Machine-learning estimates, not calculations

At the surrogate r2SCAN+rVV10 level, ZrTe₅(010) [Cmcm]/Cs₂S₃(110) [Cmc2₁] (remark: this method failed a lab check: work of separation) shows a work of separation of 0.23 J/m².
According to surrogate r2SCAN+rVV10, ZrCoBi(110) [F-43m]/MoSe₂(0001) [P6₃/mmc] has a work of separation of 0.59 J/m².
According to surrogate r2SCAN+rVV10, Fm-3m ScSb(100) on F-43m ZnS(110) (remark: this method failed a lab check: work of separation) has a work of separation of 0.37 J/m².
According to surrogate r2SCAN+rVV10, YNi₂(110) [Fd-3m]/B(11-20) [R-3m] (remark: this method failed a lab check: work of separation) has a work of separation of 4.73 J/m².